Rough figures, taken from calculations and perturbed at random

| Crystal | Symmetry | Case | Functional | Neutral complex dissociation energy [eV] |
|---|---|---|---|---|
| monoclinic HfO2 | P21/c | Zr occupying one Hf site paired with W on the Hf sublattice at nearest-neighbour distance | approximate HSE06 | 0.2 |